| crystal | theory | remark | estimated Tauc gap [eV] |
|---|---|---|---|
| a-La0.54Y0.24Al0.22O1.054N0.297 | ML-r2SCAN with HSE06's shift | a learned potential made the glass; this method failed a lab check | 3.4 |
| amorphous 76Ta2O5·24B2O3 | ML-r2SCAN with HSE06's shift | a learned potential made the glass; this method failed a lab check | 4.8 |
| amorphous Si50As34Se16 | ML-r2SCAN with HSE06's shift | a learned potential made the glass; this method failed a lab check | 1.4 |
| amorphous B63Al37 oxide | ML-r2SCAN with HSE06's shift | a learned potential made the glass; this method failed a lab check | 7.0 |
| amorphous 62HfO2·29.3TiO2·8.7La2O3 | ML-r2SCAN with HSE06's shift | a learned potential made the glass; this method failed a lab check | 4.4 |
| amorphous 42.3TiO2·34HfO2·20.6SrO·3.1Ta2O5 | ML-r2SCAN with HSE06's shift | a learned potential made the glass; this method failed a lab check | 4.4 |
| a-Ge6Sb11Te70Se13 | ML-r2SCAN with HSE06's shift | a learned potential made the glass; this method failed a lab check | 0.6 |
| a-(TiO2)0.86(SiO2)0.14 | ML-r2SCAN with HSE06's shift | a learned potential made the glass; this method failed a lab check | 4.1 |
| amorphous 38.9B2O3·41.7SiO2·19.4HfO2 | ML-r2SCAN with HSE06's shift | a learned potential made the glass; this method failed a lab check | 6.6 |
| a-As35Te36Se29 | ML-r2SCAN with HSE06's shift | a learned potential made the glass; this method failed a lab check | 0.9 |
| amorphous 60SiO2·25Nb2O5·15TiO2 | ML-r2SCAN with HSE06's shift | a learned potential made the glass; this method failed a lab check | 4.5 |
| a-Si0.66Ca0.34O0.511N0.766 | ML-r2SCAN with HSE06's shift | a learned potential made the glass; this method failed a lab check | 4.8 |
| a-La10Sb32Se58 | ML-r2SCAN with HSE06's shift | a learned potential made the glass; this method failed a lab check | 1.5 |
| amorphous Al51Ge22Hf16Si11 oxynitride with 25% N | ML-r2SCAN with HSE06's shift | a learned potential made the glass; this method failed a lab check | 4.4 |
| amorphous Al68La21Hf11 oxynitride with 46% N | ML-r2SCAN with HSE06's shift | a learned potential made the glass; this method failed a lab check | 4.0 |
| amorphous Sn72Zr23Sc5 oxide | ML-r2SCAN with HSE06's shift | a learned potential made the glass; this method failed a lab check | 3.1 |
| amorphous Hf56Sc27Ti17 oxide | ML-r2SCAN with HSE06's shift | a learned potential made the glass; this method failed a lab check | 4.4 |
| amorphous 25.8Al2O3·31.4ZrO2·30.2HfO2·12.6SiO2 | ML-r2SCAN with HSE06's shift | a learned potential made the glass; this method failed a lab check | 5.5 |
| a-Ge23Se72S5 | ML-r2SCAN with HSE06's shift | a learned potential made the glass; this method failed a lab check | 1.8 |
| amorphous 64Ta2O5·24.6ZrO2·11.4La2O3 | ML-r2SCAN with HSE06's shift | a learned potential made the glass; this method failed a lab check | 4.8 |
| amorphous 50.4Al2O3·36.1SiO2·13.5PbO | ML-r2SCAN with HSE06's shift | a learned potential made the glass; this method failed a lab check | 5.0 |
| amorphous 79SiO2·21SrO | ML-r2SCAN with HSE06's shift | a learned potential made the glass; this method failed a lab check | 6.6 |
| amorphous 54.8B2O3·38.7CaO·6.5Al2O3 | ML-r2SCAN with HSE06's shift | a learned potential made the glass; this method failed a lab check | 7.0 |
| amorphous 58TeO2·12.3La2O3·11.1Bi2O3·18.5TiO2 | ML-r2SCAN with HSE06's shift | a learned potential made the glass; this method failed a lab check | 3.7 |
| amorphous 55.1ZrO2·17.4Nb2O5·14.5In2O3·13Ta2O5 | ML-r2SCAN with HSE06's shift | a learned potential made the glass; this method failed a lab check | 4.4 |
| amorphous 84.3SiO2·4.9Bi2O3·7.6TiO2·3.2B2O3 | ML-r2SCAN with HSE06's shift | a learned potential made the glass; this method failed a lab check | 4.9 |
| amorphous Mo5Se95 | ML-r2SCAN with HSE06's shift | a learned potential made the glass; this method failed a lab check | 1.4 |
| a-Sn8Ge32Sb5Se55 | ML-r2SCAN with HSE06's shift | a learned potential made the glass; this method failed a lab check | 1.1 |
| a-Ge33As30Te22Se15 | ML-r2SCAN with HSE06's shift | a learned potential made the glass; this method failed a lab check | 0.6 |
| amorphous Sn60Y27Al13 oxynitride with 50% N | ML-r2SCAN with HSE06's shift | a learned potential made the glass; this method failed a lab check | 2.3 |
| amorphous P82Ti18 oxynitride with 48% N | ML-r2SCAN with HSE06's shift | a learned potential made the glass; this method failed a lab check | 3.3 |
| a-Mg32Te18Se50 | ML-r2SCAN with HSE06's shift | a learned potential made the glass; this method failed a lab check | 1.6 |